Values estimated by a neural network (not first-principles results)

formula  space group  system  method  result
orthorhombic Cs<sub>4</sub>TlGaSb<sub>4</sub>  Pnma, No. 62  temperature: 300  ML-r²SCAN+rVV10  average lattice thermal conductivity κ<sub>L</sub> at 300 K without isotope scattering (Boltzmann transport equation, r2SCAN) 0.28 W/(m K)
orthorhombic La<sub>2</sub>O<sub>3</sub> (lanthanum sesquioxide)  Pnma, No. 62  for T = 300 K  ML-DFT-r2SCAN  κ<sub>L</sub> (isotopically pure) 2.3 W/(m K)
rhombohedral ZrH<sub>2</sub>S  R3m, No. 160  -  ML-r²SCAN+rVV10  average lattice thermal conductivity κ<sub>L</sub> at 300 K without isotope scattering (Boltzmann transport equation, r2SCAN) 32 W/(m K)
monoclinic Ca<sub>4</sub>NbCuGe<sub>3</sub>O<sub>14</sub>  P2<sub>1</sub>/c, No. 14  -  ML-DFT-r2SCAN  average lattice thermal conductivity κ<sub>L</sub> at 300 K without isotope scattering (Boltzmann transport equation, r2SCAN) 3 W/(m K)
Ba2GeO4  Fddd  at 300 K  ML-DFT-r2SCAN  κ<sub>L</sub> (isotopically pure) 2.2 W/(m K)
tetragonal GaGe<sub>2</sub>Si<sub>4</sub>As  I-42m, No. 121  -  ML-DFT-r2SCAN  average lattice thermal conductivity κ<sub>L</sub> at 300 K without isotope scattering (Boltzmann transport equation, r2SCAN) 82 W/(m K)
Ba6Cu3Sn3SbAs16  R3c  temperature: 300  ML-DFT-r2SCAN  average lattice thermal conductivity κ<sub>L</sub> at 300 K without isotope scattering (Boltzmann transport equation, r2SCAN) 0.8 W/(m K)
C5H6ClN3O3  P21/c  at 300 K  ML-DFT-r2SCAN  κ<sub>L</sub> (isotopically pure) 1.4 W/(m K)
tetragonal SrZn<sub>4</sub>O<sub>5</sub>  I-42d, No. 122  temperature: 300  ML-DFT-r2SCAN  average lattice thermal conductivity κ<sub>L</sub> at 300 K without isotope scattering (Boltzmann transport equation, r2SCAN) 5 W/(m K)
As2N  C2/m  at 300 K  ML-r²SCAN+rVV10  κ<sub>L</sub> (isotopically pure) 8 W/(m K)
triclinic Zn<sub>2</sub>CdGe<sub>2</sub>As<sub>6</sub>  P-1, No. 2  -  ML-r²SCAN+rVV10  average lattice thermal conductivity κ<sub>L</sub> at 300 K without isotope scattering (Boltzmann transport equation, r2SCAN) 2.8 W/(m K)
AgLiCoGeTe4  I-4  temperature: 300  ML-r²SCAN+rVV10  average lattice thermal conductivity κ<sub>L</sub> at 300 K without isotope scattering (Boltzmann transport equation, r2SCAN) 2.1 W/(m K)